Rough figures, taken from calculations and perturbed at random

4H-SiC, C–C defect pair (C<sub>i</sub>–C<sub>i</sub>) by approximate HSE06 hybrid DFT => transition level ε(+1/0) measured from the VBM 0.6 eV
monoclinic ZrO2 (P21/c), C on O's site next to Sr on Zr's site by approximate HSE06 hybrid DFT (remark: C_O–Sr_Zr(+4) is lower with its parts further apart; the host may rearrange around C_O–Sr_Zr(+4); C_O–Sr_Zr(+4) may not be converged) => transition level ε(+4/+2) measured from the VBM 2.85 eV